Q: What does ML-PBEsol + spin-orbit coupling give for BaHfSb3 (barium hafnium antimonide) (space group I4mm)?
A: The ρ(300 K) is 30.5 μΩ cm.

Task: estimate the ML-DFT (PBEsol) result for Fe2GeRh15 (space group C2/m).
Answer: ρ(300 K) 42.0 μΩ cm

Task: estimate the ML-DFT (r2SCAN) result for Ni3GaN (space group Pm-3m).
Answer: ρ(300 K) 38.1 μΩ cm

Task: estimate the ML-DFT (r2SCAN) result for the Mg-Ni-In compound Mg6Ni2In (space group Immm).
Answer: ρ(300 K) 20.5 μΩ cm

Q: What does ML-DFT (r2SCAN) give for Ti3Ru2OsP3 (titanium ruthenium osmium phosphide) (space group Cm)?
A: The ρ(300 K) is 176 μΩ cm.

Task: estimate the ML-PBEsol + spin-orbit coupling result for the Pd-Ga compound PdGa (space group P6_3/mmc).
Answer: ρ(300 K) 9.7 μΩ cm

Q: What does ML-DFT (PBEsol) give for SnY (space group R-3m)?
A: The ρ(300 K) is 31.9 μΩ cm.

Q: What does ML-PBEsol + spin-orbit coupling give for the Cu-Mg compound CuMg (space group P6_3/mmc)?
A: The ρ(300 K) is 4.9 μΩ cm.

Q: What does ML-DFT (PBEsol) give for Ce4Se3F (space group Pm-3m)?
A: The ρ(300 K) is 29.3 μΩ cm.

Task: estimate the ML-DFT (r2SCAN) result for the Ca-In-Ga-Ru compound Ca3In6Ga12Ru10 (space group Fd-3m).
Answer: ρ(300 K) 107 μΩ cm

Task: estimate the ML-DFT (PBEsol) result for YRh2Si (space group P63/mmc).
Answer: ρ(300 K) 34.2 μΩ cm

Q: What does ML-DFT (r2SCAN) give for Ir3Si2 (space group P4/mbm)?
A: The ρ(300 K) is 26.3 μΩ cm.

Task: estimate the ML-DFT (r2SCAN) result for the Y-Pt-In compound Y5Pt2In (space group I4/mcm).
Answer: ρ(300 K) 143 μΩ cm

Q: What does ML-DFT (r2SCAN) give for MnTi7C3O2 (space group Cmc2_1)?
A: The ρ(300 K) is 90 μΩ cm.

Q: What does ML-DFT (r2SCAN) give for Y2Hf3N4 (space group P-3m1)?
A: The ρ(300 K) is 38.2 μΩ cm.

Task: estimate the ML-DFT (PBEsol) result for Ta10Al2Hg3C5 (space group Cm).
Answer: ρ(300 K) 35.6 μΩ cm

Q: What does ML-DFT (r2SCAN) give for CaRuCu (space group Imma)?
A: The ρ(300 K) is 19.3 μΩ cm.

Task: estimate the ML-DFT (r2SCAN) result for Sc2MgSnN (scandium magnesium tin nitride) (space group P4/mmm).
Answer: ρ(300 K) 26.3 μΩ cm

Q: What does ML-DFT (r2SCAN) give for NaGd8TlS10 (space group Cmmm)?
A: The ρ(300 K) is 45.7 μΩ cm.

Task: estimate the ML-DFT (r2SCAN) result for the Ti-In-Sn compound TiIn2Sn (space group P4/mmm).
Answer: ρ(300 K) 30.8 μΩ cm

Q: What does ML-DFT (r2SCAN) give for NiTi2V2N3 (nickel titanium vanadium nitride) (space group P2_1/m)?
A: The ρ(300 K) is 70 μΩ cm.

Task: estimate the ML-DFT (r2SCAN) result for the Nb-W compound NbW3 (space group Immm).
Answer: ρ(300 K) 4.27 μΩ cm

Task: estimate the ML-DFT (r2SCAN) result for the Hf-Al-Zn-In compound Hf2Al4ZnIn (space group Cm).
Answer: ρ(300 K) 16.1 μΩ cm

Task: estimate the ML-PBEsol + spin-orbit coupling result for Zr21Ga7Rh3S29 (zirconium gallium rhodium sulfide) (space group P-3m1).
Answer: ρ(300 K) 121 μΩ cm

Task: estimate the ML-DFT (r2SCAN) result for the Ca-W-Pd-Al compound CaW2Pd2Al (space group Cmmm).
Answer: ρ(300 K) 27.0 μΩ cm

Task: estimate the ML-DFT (r2SCAN) result for the Ca-Zn-Ga compound Ca3Zn6Ga5 (space group Immm).
Answer: ρ(300 K) 23.0 μΩ cm

Task: estimate the ML-DFT (r2SCAN) result for the Sc-Pd-Ga compound Sc3Pd4Ga (space group Immm).
Answer: ρ(300 K) 30.7 μΩ cm

Task: estimate the ML-DFT (r2SCAN) result for Rh3Ir5SnCuMg (space group Pmm2).
Answer: ρ(300 K) 20.5 μΩ cm

Q: What does ML-PBEsol + spin-orbit coupling give for CaLaNiSi (calcium lanthanum nickel silicide) (space group R3m)?
A: The ρ(300 K) is 65 μΩ cm.

Q: What does ML-PBEsol + spin-orbit coupling give for the La-Pd-Au compound La2PdAu (space group Cmcm)?
A: The ρ(300 K) is 39.3 μΩ cm.

Task: estimate the ML-DFT (r2SCAN) result for Sr2Sc3Zn3Si2 (strontium scandium zinc silicide) (space group Pm).
Answer: ρ(300 K) 106 μΩ cm

Task: estimate the ML-DFT (r2SCAN) result for Ag2SnBi (space group F-43m).
Answer: ρ(300 K) 22.9 μΩ cm